# Surrogate-model predictions (not calculations)

| Crystal | Symmetry | Case | Method | Remark | Result |
|---|---|---|---|---|---|
| amorphous SiO2/HfO2 with an oxide layer of 75% Pr and 25% Ga | - | - | ML-r2SCAN | a learned potential made the glass; this method failed a lab check; the HfO2 is largely crystalline | threshold voltage shift ΔVth -0.487 V |
| Cs2SO4 | Pnma | (110) surface | ML-r2SCAN | - | surface energy σ 0.28 J m-2 |
| Ag2HgSiSe4 | I-42m, #121 | - | an ML model of an optimally tuned hybrid with spin-orbit coupling | - | predicted band gap 1.07 eV |
| Zn2VF6 | P42/mnm | (210) surface, from the bulk band edges | ML-r2SCAN+U | - | ionisation energy 4.81 eV |
| amorphous SiO2/HfO2 with an oxide layer of 50% Ba and 50% Be | - | - | ML-r2SCAN | a learned potential made the glass; this method failed a lab check; the HfO2 is largely crystalline | threshold voltage shift ΔVth -0.830 V |
| iron-yttrium-cobalt metallic glass (48 at.% Fe, 27 at.% Y and 25 at.% Co) | - | - | ML-r2SCAN | a learned potential made the glass; the modulus is about 15% above a fully relaxed glass's | E-modulus 81 GPa |
| a-Zr18.4Nb13.7Hf4O33.2N30.6 | - | - | ML-r2SCAN | a learned potential made the glass | static relative permittivity 29.9 |
| Ba2AlGeP | P21/m, #11 | sulfur-for-phosphorus substitution | ML-r2SCAN+rVV10 with HSE06 band edges | further charges may be stable | (+1/0) charge transition level above the VBM 0.46 eV |
| a-Be2B2O5 on top of 4H-SiC | - | - | ML-r2SCAN with hybrid band edges | a learned potential made the glass; this method failed a lab check | conduction band offset (barrier for electrons) 2.70 eV |
| Pd (001) on top of wurtzite-type AlN (11−20) | - | - | ML-r2SCAN+rVV10 with HSE06 band edges | - | Schottky barrier height for electrons 3.46 eV |
| Ga6S7 | P21/m, #11 | - | ML-r2SCAN | - | ε∞ 7.50 |
| Mg2MnSnHg2Te6 | I-4, #82 | - | ML-r2SCAN | - | E_form -0.51 eV atom⁻¹ |
| YAM (Y4Al2O9) | - | iron-for-aluminum substitution, in the growth regime where the defect forms most readily | ML-r2SCAN with HSE06 band edges | further charges may be stable | E_form (EF at midgap) 0.29 eV |
| AgCuCdSiSe4 | P2, #3 | - | ML-HSE06+D3 | - | predicted band gap 1.54 eV |
| body-centered cubic La | - | single strontium impurity atom | ML-r2SCAN | - | E_sol relative to the pure solute element 0.54 eV |
| a-Tm0.5Sn0.5O0.91N0.23 on top of 4H-SiC | - | - | ML-r2SCAN with hybrid band edges | a learned potential made the glass; this method failed a lab check; 4f levels left out | conduction band offset (barrier for electrons) -1.03 eV |
| PmIr4Hg | Cmmm, #65 | - | ML-r2SCAN, quasi-harmonic to first order | - | αV/3 at 300 K (r2SCAN) 8.4 ppm/°C |
| SrGa | P4/mmm, #123 | (110) surface | ML-r2SCAN | - | work function 2.82 eV |
| YZrRe2Os2 | P3m1, #156 | - | ML-r2SCAN | - | plasma frequency 3.23 eV |
| Fm-3m TiN(100) on Fm-3m BaO(100) | - | - | ML-r2SCAN+rVV10 with HSE06 band edges | this method failed a lab check | Schottky barrier height for electrons -0.01 eV |
| CeB2 | P6/mmm, #191 | - | ML-r2SCAN, quasi-harmonic to first order | - | αV/3 at 300 K (r2SCAN) 6.8 ppm/°C |
| W2CS2 | P-3m1, #164 | C_S + S_C antisite pair, charge: 0 | ML-r2SCAN+rVV10 | - | energy cost of swapping two nearby atoms 4.18 eV |
| cubic GaN (110) contacted by orthorhombic HfGe2 (010) | - | - | ML-r2SCAN+rVV10 with HSE06 band edges | this method failed a lab check | Schottky barrier height for electrons 0.66 eV |
| TiPdIr2 | P4/mmm, #123 | - | ML-r2SCAN, quasi-harmonic to first order | - | αV/3 at 300 K (r2SCAN) 7.9 ppm/°C |